Rough figures, taken from calculations and perturbed at random

monoclinic Ga2O3, one Al atom in place of a host Ga atom and Mg on the Ga sublattice side by side | approximate HSE06 | transition level below conduction band (+1/0) 3.7 eV
monoclinic ZrO2 (P21/c), N occupying one O site as a nearest neighbour of Hf at a site normally held by Zr | approximate HSE06 (remark: Hf_Zr–N_O(+5) may not be converged) | binding energy (positive if they attract) (Fermi level at the host's own trapped hole's level) 0.21 eV